Properties predicted by machine learning for known or invented materials.

When tetragonal Al<sub>2</sub>GeSe (I-42d) (absolute temperature 300 K) is calculated with ML-DFT (r2SCAN), the κ<sub>L</sub> (isotopically pure) is 24.0 W/mK. We ran an ML model of a dielectric-dependent hybrid + SOC on the SrZrO<sub>3</sub>–PbTiO<sub>3</sub> heterointerface, pseudomorphic on PrScO<sub>3</sub>(001) (remark: this method failed a lab check) and found that its CBO (PbTiO<sub>3</sub> − SrZrO<sub>3</sub>) is -1.97 eV. When orthorhombic Ta<sub>2</sub>Ti<sub>3</sub>Si<sub>10</sub>Rh<sub>5</sub> (Pmmm) is calculated with ML-DFT (r2SCAN), the G-modulus is 103 GPa. We ran ML-hybrid DFT (HSE06) on triclinic Cr<sub>3</sub>Si<sub>4</sub>O<sub>12</sub> (P1) and found that its predicted energy gap is 2.78 eV. When cubic Lu<sub>2</sub>Ti<sub>2</sub>O<sub>7</sub> (lutetium titanate) (Fd-3m) is calculated with ML-r2SCAN+U and HSE06, the optical dielectric constant is 5.00. We ran ML-DFT (r2SCAN) on monoclinic Au<sub>2</sub>PtIn<sub>4</sub>Sr<sub>5</sub> (P2<sub>1</sub>) and found that its electrical resistivity at 300 K is 73 μΩ·cm. We ran ML-r2SCAN+rVV10 on tetragonal CuSr<sub>2</sub>NaAs<sub>2</sub> (I4<sub>1</sub>/amd) and found that its predicted energy gap is 0.88 eV. We ran ML-r2SCAN+rVV10 with HSE06 band edges on a rhombohedral Al<sub>2</sub>O<sub>3</sub>(01-12)/monoclinic Zn<sub>3</sub>Mo<sub>2</sub>O<sub>9</sub>(10-2) junction and found that its VBO (Al<sub>2</sub>O<sub>3</sub> − Zn<sub>3</sub>Mo<sub>2</sub>O<sub>9</sub>) is -0.41 eV. We ran ML-HSE06 + SOC on ZnS0.5625Te0.4375/Al0.6875Ga0.3125As on GaAs(001) (remark: this method failed a lab check) and found that its VBO (ZnS<sub>0.5625</sub>Te<sub>0.4375</sub> − Al<sub>0.6875</sub>Ga<sub>0.3125</sub>As) is -0.14 eV. When the Ta_Pt + Pt_Ta antisite pair in orthorhombic TaGe<sub>2</sub>Te<sub>3</sub>Pt (Cmcm) (charge: 0) is calculated with ML-r2SCAN+rVV10, the ΔE for site exchange of a nearby atom pair is 1.99 eV. When B20 manganese monogermanide is calculated with ML-r2SCAN, quasi-harmonic to first order, the average linear CTE at 300 K (r2SCAN) is 27.0 ppm/K. We ran ML-r2SCAN+rVV10 on amorphous Al44Ge22Te34 (remark: a learned potential made the glass) and found that its E<sub>form</sub> is -0.19 eV/atom. We ran ML-r2SCAN+rVV10 on triclinic P<sub>36</sub>H<sub>30</sub>INO<sub>8</sub> (P-1) and found that its effective mass of electrons is 6.8 m_e. We ran ML-r2SCAN+rVV10 with HSE06 band edges on a monoclinic HfZrO<sub>4</sub>(001) [ferroelectric hafnia (100)]/orthorhombic BaI<sub>2</sub>(101) junction and found that its VBO (HfZrO<sub>4</sub> − BaI<sub>2</sub>) is -1.97 eV. We ran ML-DFT (r2SCAN) on crystalline Zr3MoC4 on amorphous ZrO2 (remark: a learned potential made the glass; this method failed a lab check) and found that its effective work function of the metal on the dielectric is 4.04 eV. When tetragonal Bi<sub>2</sub>Ni<sub>2</sub>Ba (P4/nmm) is calculated with ML-r2SCAN+rVV10, the ω<sub>p</sub> is 3.67 eV. When interstitial H in Tb3ONSe2 (C2/m) (in the growth that favours it most) is calculated with ML-r2SCAN with HSE06 band edges (remark: further charges may be stable), the defect formation enthalpy with the Fermi energy at midgap is 0.49 eV. When the Ag_Co + Co_Ag antisite pair in tetragonal AgCo<sub>4</sub>Zr<sub>5</sub> (P4/mmm) (charge: 0) is calculated with ML-DFT (r2SCAN), the ΔE for site exchange of a nearby atom pair is 0.30 eV. When the (1 1 3) facet of tetragonal Ir<sub>8</sub>CuMg<sub>2</sub> (P4/mmm) is calculated with ML-DFT (r2SCAN), the electron work function is 4.80 eV. We ran ML-r2SCAN+rVV10 with HSE06 band edges on L12 VRh<sub>3</sub>(110) on top of SiO<sub>2</sub>(100) (P4<sub>1</sub>2<sub>1</sub>2) (remark: this method failed a lab check) and found that its n-type Schottky barrier is 3.42 eV. When non-crystalline Hf–Sc–Si–Ca–O (19.5 at.% Hf, 8.7 at.% Sc, 4 at.% Si, 4 at.% Ca and 63.9 at.% O) is calculated with ML-DFT (r2SCAN) (remark: a learned potential made the glass), the static relative permittivity ε<sub>r</sub> is 16.6. When amorphous Zr1O1.22P0.52 on monolayer WS2 is calculated with ML-r2SCAN with hybrid band edges (remark: a learned potential made the glass; this method failed a lab check), the electron injection barrier is 1.05 eV. We ran ML-r2SCAN+rVV10 on a RuAl(110)/SiO<sub>2</sub>(0001) (quartz structure) stack (remark: this method failed a lab check) and found that its W<sub>sep</sub> is 0.31 J/m2. When tetragonal Mn<sub>5</sub>KGe<sub>3</sub> (P4/nmm) is calculated with ML-DFT (r2SCAN), the predicted energy gap is 0.00 eV.